ML-r2SCAN meta-GGA predicts that SeGaCo3 in I4mm has an estimated band gap of 0.00 eV.
ML-r2SCAN+rVV10 predicts that Si₀.₈₉La₀.₁₁O₁.₁₁₉N₀.₅₅₁ glass (remark: a learned potential made the glass) has an energy of formation of -2.35 eV per atom.
ML-r2SCAN+rVV10 predicts that Lu₃CdSn₄Te₂Ru₄ in I4/mmm has an estimated band gap of 0.00 eV.
ML-r2SCAN with HSE06 band edges predicts that AlN(10-10) covered by Au₃Cu (remark: this method failed a lab check) has a Schottky barrier Φn of 3.20 eV.
ML-r2SCAN with HSE06 band edges predicts that a La-for-Sr substitution (LaSr) in Sr₄Zr₃TiO₁₂ in P-1 (in the growth regime where the defect forms most readily) (remark: further charges may be stable) has a defect formation enthalpy with the Fermi energy at midgap of -1.75 eV.
ML-r2SCAN+U gives the (221) surface plane of RbBaYWO₆ in P4₂/mmc an ionisation energy of 4.98 eV.
ML-DD-r2SCANH with spin-orbit coupling gives Tl₄In₂Pb₂S₇ in P1 an estimated band gap of 1.47 eV.
ML-r2SCAN meta-GGA gives amorphous Al69Co13Pb12Fe6 oxide (remark: a learned potential made the glass) a total dielectric constant (electronic + ionic) of 10.9.